Formula, Symmetry, Functional, Result
Cr3NiN, Cmcm, ML-r2SCAN meta-GGA, E_form -0.26 eV per atom
TaSb, Cm, ML-r2SCAN meta-GGA, predicted energy gap 0.00 eV